Provenance: each value below was estimated by a machine-learned model emulating the named method, and none was calculated or measured. Some random noise has been added.

[estimated DFT-r2SCAN] The interfacial dopant segregation energy for an interface between amorphous Ba$_{0.8}$La$_{0.2}$O$_{1.1}$ and Si(001) containing an extra O atom between lattice sites (remark: an idealized interface; a learned potential made the glass) is about -0.92 eV.
If you need the bulk-to-interface segregation energy for the Na interstitial at the interface of Ge(111) with an overlayer of CoSi$_{2}$ (remark: an idealized interface), estimated DFT-r2SCAN gives -0.7 eV.
Estimated DFT-r2SCAN | the Sc_i defect at the interface that Si(001) forms with amorphous Ga$_{0.9}$Al$_{0.1}$O$_{1.5}$ (remark: an idealized interface; a learned potential made the glass) | minimum segregation energy (interface minus semiconductor interior, at the most favourable site) | -4.44 eV
Within the estimated DFT-r2SCAN approximation, the interfacial segregation energy (energy at the preferred interface site, taking the semiconductor interior as zero) for an interface between amorphous Ta$_{0.7}$Ga$_{0.3}$O$_{2.2}$ and Si(001) containing substitutional C on the Si site (remark: an idealized interface; a learned potential made the glass) takes the value about -1.3 eV.
For the interface segregation energy (lowest-energy interface site minus semiconductor bulk site) of an interface between Bi (arsenic type) and Ge(111) containing a single Te atom replacing Ge (remark: an idealized interface), estimated DFT-r2SCAN yields -1.94 eV.
